Read every value below as a machine-learned estimate of what the stated method would give, not as a calculation or measurement. Some random noise has been added.

For an Ag–Ru defect pair (Ag(Ge)–Ru(i)) in tetragonal GeO2, ML-predicted HSE06 gives the binding energy for neutral defects (> 0 is attractive) as 3.7 eV.
Our ML-predicted HSE06 estimate of the E<sub>bind</sub> (neutral defects, positive = bound) for interstitial Au next to interstitial N in rutile SnO2 (P42/mnm) is 2.0 eV.
The ML-predicted HSE06 result for the binding energy (positive if they attract) (between neutral defects) of Re on In's site next to Ti on In's site in CuAu-I ordered InGaAs2 (P-4m2, an ordered alloy) is 0.5 eV.
Using ML-predicted HSE06, we find that the E_bind for neutral defects (isolated defects minus complex) for a carbon–bismuth defect pair (C_N–Bi_B) in h-BN is 3.93 eV.
The ML-predicted HSE06 number for the E_b (neutral defects, positive means attraction) of the hydrogen-iron pair (H_{i}–Fe_{i}) in α-quartz germanium oxide (P3121, no. 152) is 0.64 eV.
Here the E_bind (neutral defects, positive means attraction) for a defect pair of a Cu-for-Ge substitution and a Sb-for-O substitution in α-quartz germanium dioxide is given by ML-predicted HSE06 as 4.4 eV.
For Ni on Zn's site next to vanadium on Zn's site in ZnTe (F-43m), the E_bind (neutral defects, isolated defects minus complex) expected from ML-predicted HSE06 is about 1.36 eV.
[ML-predicted HSE06] The E$_{b}$ (isolated defects minus complex) for neutral pair from neutral constituents for Ti on La's site next to interstitial vanadium in hexagonal La2O3 (P-3m1) is 2.1 eV.
Our ML-predicted HSE06 estimate of the pair binding energy (neutral defects, energy cost of separating the pair) for a complex of a carbon self-interstitial and a carbon self-interstitial (C_i–C_i) in 4H-SiC (P63mc) is 2.5 eV.
Our ML-predicted HSE06 estimate of the E_bind (> 0 is attractive) for neutral pair from neutral constituents for Sr on Zn's site next to interstitial Li in wurtzite ZnO (P63mc) is 0.5 eV.
